Estimates for ideal, clean interfaces

P3112 V6C5(0001) on Im-3m Cs(111) was studied in ML-r2SCAN+rVV10, where its work of separation W_sep equals 1 J m⁻². MgPd(111) (Pm-3m)/VRh3(111) (Pm-3m) was studied in ML-r2SCAN+rVV10, where its work of separation W_sep equals 3.32 J m⁻². CrB4(100) (Pnnm)/PtSi(011) (Pnma) was studied in ML-r2SCAN+rVV10, where its work of separation W_sep equals 4.08 J m⁻². LiRhO2(10-14) (R-3m)/BaZnOS(010) (Cmcm) was studied in ML-r2SCAN+rVV10, where its work of separation W_sep equals 0.75 J m⁻². Be(0001) on V2C(111) (ζ-Fe2N structure) was studied in ML-r2SCAN+rVV10 (remark: this method has passed no lab check, and failed one on pairs that react), where its work of separation W_sep equals 3.35 J m⁻². Within ML-r2SCAN+rVV10, V(110) (Im-3m)/Ni3Si(111) (Pm-3m) is found to have a work of separation W_sep of 5.1 J m⁻². Within ML-r2SCAN+rVV10, TiRe(100) (Pm-3m)/CaTe(100) (Fm-3m) (remark: this method failed a lab check: work of separation) is found to have a work of separation W_sep of 1.9 J m⁻². Within ML-r2SCAN+rVV10, CaMg2As2(10-11) (P-3m1)/CaSnO3(01-12) (R-3) is found to have a work of separation W_sep of 1.15 J m⁻². Within ML-r2SCAN+rVV10, a Ga(010)/Ta2Si(101) stack (remark: this method has passed no lab check, and failed one on pairs that react) is found to have a work of separation W_sep of 3.06 J m⁻². Within ML-r2SCAN+rVV10, Pd4S(110) (P-42_1c)/PrPt2(100) (Fd-3m) is found to have a work of separation W_sep of 3.58 J m⁻². Within ML-r2SCAN+rVV10, Hf(0001) (P6_3/mmc)/TiSi2(001) (Fddd) is found to have a work of separation W_sep of 4.04 J m⁻². Ti5Si3(10-10) (P6_3/mcm)/Zr(10-11) (P6_3/mmc) was studied in ML-r2SCAN+rVV10, where its work of separation W_sep equals 3.9 J m⁻².